Properties predicted by machine learning for known or invented materials (not calculations):

When monoclinic strontium iron vanadium oxide (Sr$_4$FeVO$_8$) (space group C2/m) is calculated with ML-r2SCAN+U and HSE06, the electronic dielectric constant is 4.6.
When monoclinic cesium protactinium fluoride (Cs$_2$PaF$_7$) (space group C2/c) is calculated with ML-r²SCAN, the electronic dielectric constant is 2.5.
When monoclinic lutetium scandium oxide (LuScO$_4$) (space group P2/c) is calculated with ML-r²SCAN, the electronic dielectric constant is 4.3.
We ran ML-r2SCAN and r2SCAN+rVV10 on orthorhombic barium bismuth scandium sulfide (Ba$_2$BiScS$_5$) (space group Cmc2$_1$) and found that its electronic dielectric constant is 6.7.
We ran ML-HSE06 on monoclinic sodium uranium oxide (Na$_5$UO$_6$) (space group C2/m) and found that its electronic dielectric constant is 3.1.
When La2GaF9 (space group P-3m1) is calculated with ML-r²SCAN, the electronic dielectric constant is 2.3.
We ran ML-r2SCAN+U and HSE06 on Sr3Ni6Mo3As6O29 (space group P-1) and found that its electronic dielectric constant is 3.7.
When cubic lithium scandium selenide (LiScSe$_2$) (space group Fd$\bar{3}$m) is calculated with ML-HSE06, the electronic dielectric constant is 6.7.
When triclinic ordered Ti$_{0.25}$Zr$_{0.75}$O$_2$ (space group P1) is calculated with ML-r²SCAN, the electronic dielectric constant is 5.3.
When LiScS2 (space group R-3m) is calculated with ML-r²SCAN, the optical dielectric constant calculated with r2SCAN is 6.1.
We ran ML-r²SCAN on rhombohedral rubidium cerium plutonium sulfide (Rb$_4$CePu$_3$S$_8$) (space group R$\bar{3}$m) and found that its optical dielectric constant calculated with r2SCAN is 5.0.
We ran ML-HSE06, on the structure from r2SCAN+U on orthorhombic Li$_2$FeCoSnO$_6$ (space group Pna2$_1$) and found that its electronic dielectric constant is 4.3.
When tetragonal AgLa$_2$AsS$_2$ (space group I$\bar{4}$m2) is calculated with ML-HSE06, the electronic dielectric constant is 9.
We ran ML-HSE06 on tetragonal cadmium indium telluride (Cd$_5$In$_2$Te$_8$) (space group I$\bar{4}$m2) and found that its electronic dielectric constant is 7.6.
We ran ML-r2SCAN and r2SCAN+rVV10 on monoclinic LiB$_2$Sb$_2$H$_{11}$ (space group P2$_1$/c) and found that its electronic dielectric constant is 3.1.
We ran ML-r2SCANh on monoclinic lanthanum tantalum indium oxide (LaTa$_2$InO$_8$) (space group P2/c) and found that its electronic dielectric constant is 4.2.
We ran ML-r²SCAN on monoclinic cadmium pyroantimonate (space group C2/c) and found that its optical dielectric constant calculated with r2SCAN is 4.2.
When hexagonal cobalt(III) fluoride (space group P6/mmm) is calculated with ML-r²SCAN, the optical dielectric constant calculated with r2SCAN is 3.4.
When orthorhombic magnesium aluminum oxide (MgAl$_4$O$_7$) (space group Fmm2) is calculated with ML-HSE06, the electronic dielectric constant is 2.5.
We ran ML-r²SCAN on Hf2UTl2Si2Se6O6 (space group P4bm) and found that its electronic dielectric constant is 5.4.
When rhombohedral molybdenum telluride (Mo$_{16}$Te$_{31}$) (space group R3m) is calculated with ML-HSE06, on the structure from r2SCAN+rVV10, the ε$_∞$ (HSE06) is 15.
We ran ML-r²SCAN on Lu2Hf2S7 (space group Fd-3m) and found that its optical dielectric constant calculated with r2SCAN is 7.7.
When CaIn2GeN4 (space group Pc) is calculated with ML-r²SCAN, the optical dielectric constant calculated with r2SCAN is 6.0.
We ran ML-HSE06 on orthorhombic barium calcium tungsten nitride (BaCa$_2$WN$_4$) (space group Pbca) and found that its electronic dielectric constant is 4.8.
We ran ML-r²SCAN on orthorhombic K$_7$TeMo$_7$As$_7$O$_{44}$ (space group Fddd) and found that its electronic dielectric constant is 3.2.
When tetragonal BaCa$_3$Sb$_2$O (space group I4mm) is calculated with ML-HSE06, the electronic dielectric constant is 7.4.
We ran ML-HSE06 on orthorhombic Mn$_2$SF$_3$ (space group Amm2) and found that its electronic dielectric constant is 4.2.
When rhombohedral strontium rubidium nitride (SrRbN) (space group R$\bar{3}$m) is calculated with ML-r²SCAN, the optical dielectric constant calculated with r2SCAN is 5.6.
We ran ML-r²SCAN on orthorhombic K$_2$MnCl$_4$·H$_2$O (space group Pnma) and found that its electronic dielectric constant is 2.6.
We ran ML-r2SCAN and r2SCAN+rVV10 on MgBeS2 (space group P-4m2) and found that its electronic dielectric constant is 4.4.
We ran ML-HSE06 on Pb2TiZrO6 (space group R3m) and found that its electronic dielectric constant is 5.7.
When triclinic NdBeZn$_4$In$_2$GaO$_{11}$ (space group P$\bar{1}$) is calculated with ML-r²SCAN, the optical dielectric constant calculated with r2SCAN is 4.1.